Machine-learning estimates, not calculations

[ML-predicted HSE06] α-Ge, interstitial F next to interstitial Fe: charge-conserving binding energy for F_i(-1) + Fe_i(+1) → F_i–Fe_i(0) = 0.59 eV
[ML-HSE06] monoclinic HfO2, first-neighbour pair formed by one C atom in place of a host Hf atom and Mo on the Hf sublattice (remark: shallow levels aren't counted): +2/+1 level, VBM-referenced = 2.85 eV
[ML-estimated HSE06] 4H-SiC, nearest-neighbor pair of interstitial N and a Mn atom at an interstitial site: binding energy (positive if they attract) (Mn_i(+1) + N_i(0) → Mn_i–N_i(+1)) = 2.22 eV
[estimated HSE06] diamond cubic Si [Fd-3m], Te at a site normally held by Si next to an extra Cu atom between lattice sites: energy lowering upon pairing, Te_Si(+2) + Cu_i(+1) → Te_Si–Cu_i(+3) = -0.7 eV